A fitted model's guesses for possibly hypothetical materials

ML-r²SCAN with HSE06 band edges run on SrCa3MgO5 (space group P3m1), lanthanum-on-calcium substitution, Δμ at the growth limit of lowest defect ΔHf (remark: further charges may be stable) finished: defect formation energy with EF halfway between the VBM and CBM = -0.88 eV
ML-r²SCAN+rVV10 with HSE06 band edges run on silver indium sulfide (space group I-42d), gadolinium-on-silver substitution, Δμ at the growth limit of lowest defect ΔHf (remark: further charges may be stable) finished: defect formation energy with EF halfway between the VBM and CBM = 1.17 eV
ML-r²SCAN+rVV10 with HSE06 band edges run on ordered Cd0.8Mg0.2Te (space group R3m), tellurium vacancy, Δμ at the growth limit of lowest defect ΔHf (remark: further charges may be stable) finished: defect formation energy with EF halfway between the VBM and CBM = 1.66 eV
ML-r²SCAN+rVV10 with HSE06 band edges run on Ba6SeS5 (space group C2/m), sulfur antisite on the barium site, Δμ at the growth limit of lowest defect ΔHf (remark: further charges may be stable) finished: defect formation energy with EF halfway between the VBM and CBM = 2.28 eV
ML-r²SCAN with HSE06 band edges run on ZrO2 (space group Pca21), F on O's site, in the growth that favours it most (remark: further charges may be stable) finished: defect formation energy with EF halfway between the VBM and CBM = -1.55 eV
ML-r²SCAN+rVV10 with HSE06 band edges run on ordered Mg0.75Zn0.25Sb (space group P2_1), antimony vacancy, Δμ at the growth limit of lowest defect ΔHf (remark: further charges may be stable) finished: defect formation energy with EF halfway between the VBM and CBM = 1.64 eV
ML-r²SCAN+rVV10 with HSE06 band edges run on HgCd2Se3 (space group Cc), O on Se's site, in the growth that favours it most (remark: further charges may be stable) finished: defect formation energy with EF halfway between the VBM and CBM = 1.01 eV
an ML model of the study of a defect (r²SCAN, against HSE06's band edges) run on Ag6SiO4(SO4) (space group I4_1/amd), iron-on-silicon substitution (remark: further charges may be stable) finished: defect formation energy at mid-gap under the most favorable growth conditions = 1.22 eV
ML-r²SCAN with HSE06 band edges run on magnesium pyrovanadate (space group P2_1/c), hydrogen interstitial, Δμ at the growth limit of lowest defect ΔHf (remark: further charges may be stable) finished: defect formation energy with EF halfway between the VBM and CBM = 0.13 eV
an ML model of the study of a defect (r²SCAN, against HSE06's band edges) run on Mg2AsN3 (space group Cmc2_1), strontium interstitial (remark: further charges may be stable) finished: defect formation energy at mid-gap under the most favorable growth conditions = 5.72 eV
ML-r²SCAN with HSE06 band edges run on Mg2SiSe4 (space group Pnma), phosphorus-on-silicon substitution, Δμ at the growth limit of lowest defect ΔHf (remark: further charges may be stable) finished: defect formation energy with EF halfway between the VBM and CBM = 1.09 eV
ML-r²SCAN with HSE06 band edges run on CsHg2AlTe4 (space group P3_121), tellurium vacancy, Δμ at the growth limit of lowest defect ΔHf (remark: further charges may be stable) finished: defect formation energy with EF halfway between the VBM and CBM = 1.14 eV
an ML model of the study of a defect (r²SCAN+rVV10, against HSE06's band edges) run on Sb2S2Se (space group R-3m), ruthenium-on-selenium substitution (remark: further charges may be stable) finished: defect formation energy at mid-gap under the most favorable growth conditions = 1.98 eV
ML-r²SCAN with HSE06 band edges run on Zn2SeS (space group P3m1), Se vacancy, in the growth that favours it most (remark: further charges may be stable) finished: defect formation energy with EF halfway between the VBM and CBM = 1.84 eV
ML-r²SCAN with HSE06 band edges run on sodium silicide (space group C2/c), aluminum-on-silicon substitution, Δμ at the growth limit of lowest defect ΔHf (remark: further charges may be stable) finished: defect formation energy with EF halfway between the VBM and CBM = 0.99 eV
ML-r²SCAN+rVV10 with HSE06 band edges run on Ca2ScUS6 (space group P2_1/c), uranium antisite on the sulfur site, Δμ at the growth limit of lowest defect ΔHf (remark: further charges may be stable) finished: defect formation energy with EF halfway between the VBM and CBM = 3.40 eV
ML-r²SCAN with HSE06 band edges run on HgBeS2 (space group Pna2_1), lanthanum-on-mercury substitution, Δμ at the growth limit of lowest defect ΔHf (remark: further charges may be stable) finished: defect formation energy with EF halfway between the VBM and CBM = 1.36 eV
ML-r²SCAN with HSE06 band edges run on arsenopyrite iron arsenic sulfide, nitrogen-on-sulfur substitution, Δμ at the growth limit of lowest defect ΔHf (remark: further charges may be stable) finished: defect formation energy with EF halfway between the VBM and CBM = 2.75 eV
an ML model of the study of a defect (r²SCAN, against HSE06's band edges) run on InN (space group P63mc), interstitial H (remark: further charges may be stable) finished: defect formation energy at mid-gap under the most favorable growth conditions = 0.17 eV
ML-r²SCAN with HSE06 band edges run on Rb2Ra8CdGeTe10Se2 (space group P21/c), N on Te's site, in the growth that favours it most (remark: further charges may be stable) finished: defect formation energy with EF halfway between the VBM and CBM = 4.05 eV
ML-r²SCAN with HSE06 band edges run on AgAuIn2S4 (space group Fmm2), interstitial S, in the growth that favours it most (remark: further charges may be stable) finished: defect formation energy with EF halfway between the VBM and CBM = 1.25 eV
an ML model of the study of a defect (r²SCAN+rVV10, against HSE06's band edges) run on titanium disulfide (space group R-3m), magnesium interstitial (remark: further charges may be stable) finished: defect formation energy at mid-gap under the most favorable growth conditions = 0.41 eV
an ML model of the study of a defect (r²SCAN, against HSE06's band edges) run on enargite-type copper selenophosphate, fluorine interstitial (remark: further charges may be stable) finished: defect formation energy at mid-gap under the most favorable growth conditions = 1.24 eV
ML-r²SCAN+rVV10 with HSE06 band edges run on ordered CdS0.875Se0.125 (space group R3m), sulfur antisite on the cadmium site, Δμ at the growth limit of lowest defect ΔHf (remark: further charges may be stable) finished: defect formation energy with EF halfway between the VBM and CBM = 2.23 eV